Estimates from a network trained on simulations

| Crystal | Symmetry | System | Method | Remark | Result |
|---|---|---|---|---|---|
| Tl₇Th₄RbBr₂₄ | C2/m | - | ML-r2SCAN+rVV10 | - | bulk modulus 16.5 GPa |
| BiSnAg₄ | F4̄3m | - | ML-r²SCAN | - | bulk modulus 78 GPa |
| Hf | Im-3m | dilute S solute | ML-r²SCAN | - | dissolution energy from the elemental solute -0.65 eV |
| junction between AlP and In₀.₁₂₅Al₀.₈₇₅As₀.₄₃₇₅Sb₀.₅₆₂₅ on a (110) InAs substrate | - | - | ML-HSE06 with spin–orbit coupling | this method failed a lab check | valence-band edge of AlP above that of In₀.₁₂₅Al₀.₈₇₅As₀.₄₃₇₅Sb₀.₅₆₂₅ -0.53 eV |
| ordered Ta₀.₅Nb₀.₅GeSe | Pmm2 | - | ML-r²SCAN | - | G 83 GPa |
| SmAl8Fe3Ni4Pd4 | I4/mmm | - | ML-r²SCAN | - | bulk modulus 143 GPa |
| Cd₂Sr₂O₂SeS | Cc | vacant Se site | ML-r2SCAN with HSE06 band edges | further charges may be stable | trap level E_t − E_v (0/1-) 2.71 eV |
| ordered Ge₀.₂₅Si₀.₇₅ | P4̄m2 | substitutional Sb on the Ge site, in the growth regime where the defect forms most readily | ML-r2SCAN with HSE06 band edges | further charges may be stable | formation energy ΔE_f with the Fermi level at the center of the bandgap 0.65 eV |
| Cr₄CuGdS₈ | F4̄3m | - | ML-r2SCAN and r2SCAN+rVV10 | - | static dielectric constant ε_0 12.8 |
| film of a-Zr₀.₇Si₀.₃O₂ on Si | - | - | ML-r2SCAN with hybrid band edges, after melting in r2SCAN | this method failed a lab check | conduction-band edge of Zr₀.₇Si₀.₃O₂ above that of Si 1.43 eV |
| amorphous SiO₂/HfO₂ with a mixed-oxide dipole layer (75% Po, 25% Al) | - | - | ML-r²SCAN | a learned potential made the glass; this method failed a lab check; the HfO2 is largely crystalline | threshold-voltage change (ΔV_TH) -0.754 V |
| Ta₀.₈₅Ti₀.₁Ga₀.₀₅Ox glass | - | - | ML-r2SCAN+rVV10 | a learned potential made the glass | elastic modulus 92 GPa |
| ordered Rb₀.₅Li₀.₅S | I4̄2d | - | ML-HSE06 | - | estimated bandgap 3.00 eV |
| CuAu-type BiNa | - | (100) face | ML-r2SCAN+rVV10 | - | vacuum work function 3.29 eV |
| Mo | - | dilute Ag impurity | ML-r²SCAN | - | dissolution energy from the elemental solute 1.98 eV |
| aluminum lanthanum oxynitride glass (Al₀.₆₃La₀.₃₇O₁.₁₆₇N₀.₂₂₂) | - | - | ML-r²SCAN | a learned potential made the glass | form. energy -2.98 eV/atom |